Ca3In2Te6O18 (space group No. 167) was studied in ML-r2SCAN meta-GGA, where its effective mass of electrons equals 2.61 m₀.
ZrBaSe2S (space group No. 123) was studied in ML-r2SCAN+rVV10, where its effective mass of electrons equals 0.239 m₀.
Within ML-r2SCAN meta-GGA, Cu2GaAlSe2S2 (space group P1) is found to have an effective mass of electrons of 0.190 m₀.
Within ML-r2SCAN+rVV10, AcFrP2SeS6 (space group No. 11) is found to have an effective mass of electrons of 1.21 m₀.
C24H32CrNb8O4 (space group No. 2) was studied in ML-r2SCAN+rVV10, where its effective mass of electrons equals 12.8 m₀.
Ba8O13As2 (space group No. 160) was studied in ML-r2SCAN meta-GGA, where its effective mass of electrons equals 0.57 m₀.
Rb4Te2Mo3W3O24 (space group No. 173) was studied in ML-r2SCAN meta-GGA, where its effective mass of electrons equals 9.3 m₀.
Zn3MnCl8 (space group R-3m) was studied in ML-r2SCAN+U+rVV10, where its effective mass of electrons equals 0.47 m₀.
SnCsSeS2 (space group No. 2) was studied in ML-r2SCAN+rVV10, where its effective mass of electrons equals 0.67 m₀.
Within ML-r2SCAN+U+rVV10, AgInGe2Br8 (space group No. 12) is found to have an effective mass of electrons of 0.58 m₀.
barium platinate (space group No. 12) was studied in ML-r2SCAN meta-GGA, where its effective mass of electrons equals 2.10 m₀.
Within ML-r2SCAN+rVV10, ordered AuI0.75Cl0.25 (space group No. 35) is found to have an effective mass of electrons of 0.62 m₀.
ThAl2SrO6 (space group No. 121) was studied in ML-r2SCAN+U, where its effective mass of electrons equals 1.01 m₀.
AcBaF5 (space group No. 14) was studied in ML-r2SCAN meta-GGA, where its effective mass of electrons equals 0.56 m₀.
Within ML-r2SCAN meta-GGA, CsMg2V3O10 (space group P-1) is found to have an effective mass of electrons of 16.0 m₀.
Al2Cu2Te3Se (space group No. 5) was studied in ML-r2SCAN+rVV10, where its effective mass of electrons equals 0.215 m₀.